Surrogate-model predictions

{"formula": "4H-SiC", "case": "arsenic replacing a silicon atom next to a Mg_C substitution", "xc": "estimated HSE06", "binding energy (positive if they attract) (Fermi level at the valence band's top) [eV]": -0.21}
{"formula": "h-BN", "sg": "P63/mmc", "case": "Re replacing a B atom beside a C atom occupying a B site", "xc": "estimated HSE06", "remark": "shallow levels aren't counted", "+3/+2 level relative to the VBM [eV]": 0.82}
{"formula": "zinc-blende GaP", "case": "W interstitial in the 0 charge state", "xc": "ML-r2SCAN", "migration barrier [eV]": 1.22}
{"formula": "cuprite Cu2O", "case": "complex of substitutional Mg on the Cu site and Ni substituting for Cu at nearest-neighbour separation", "xc": "surrogate HSE06", "remark": "shallow levels aren't counted", "thermodynamic charge transition level (0/-1) from the valence band [eV]": 2.02}